A fitted model's guesses for known or invented materials.

When a (110) slab of AlO4Sb (P-421m) is calculated with ML-r2SCAN+rVV10, the VBM depth below vacuum is 8.0 eV.